Estimated by a model fitted to DFT

[ML-DFT-HSE06] β-silicon nitride [P6₃/m, #176], In-Na pair (In(Si)–Na(Si)) (remark: shallow levels aren't counted): transition level above valence band (0/-1) = 0.98 eV
[ML-predicted DFT-HSE06] cubic yttria, B-Y pair (B(Y)–Y(O)) (remark: shallow levels aren't counted): transition level above valence band (-1/-2) = 5.26 eV
[ML-predicted DFT-HSE06] m-zirconium dioxide, Si-Sn pair (Si(Zr)–Sn(Zr)) (remark: shallow levels aren't counted): transition level above valence band (+1/0) = 0.76 eV
[ML-DFT-HSE06] hexagonal La2O3 [P-3m1], F on O's site next to interstitial Mn (remark: shallow levels aren't counted): transition level above valence band (0/-2) = 4.94 eV